Estimates, from a fitted model

# ML-estimated energy gap [eV]; ML-estimated bulk modulus B [gigapascals]; ML-estimated Debye θ [kelvins]; ML-estimated melting point [K]; ML-estimated formation enthalpy [eV/atom]
Y3CuGeS7 2.50, 72, 324, 1475, -1.7
cubic Mn0.02Mg0.98O (#225) 6.12, 166, 918, 2815, -3.1
Ba3V2S7 0.88, 38.3, 223, 1456, -1.7
O26Ru3S6Sn 1.88, 34.9, 348, 875, -1.4
KPS6 2.88, 14.2, 210, 636, -0.56
Hf0.98Ag0.02S2 2.01, 38.7, 229, 1797, -1.8
trigonal Y2TeO2 (#164) 2.20, 93, 338, 2278, -3.3
Sb2Se2.9S0.1 1.16, 29.7, 174, 837, -0.26